monoclinic BiSO2 in C2/m, monoclinic | ML-r²SCAN shifted to the HSE06 gap | n(589 nm) 2.6
monoclinic LaZnMgVO6 in Pc, monoclinic | ML-r²SCAN+U | conduction-band density-of-states effective mass 7 m₀